Within ML-r2SCAN+U, K2Mg5Si4O14 (P-1) is found to have a magnetic moment of 0.00 Bohr magnetons per atom. Within ML-DFT-r2SCAN, SrZr2Zn3 (P4/mmm) is found to have an ε_2 at 0.5 eV excluding the intraband (Drude) term of 41.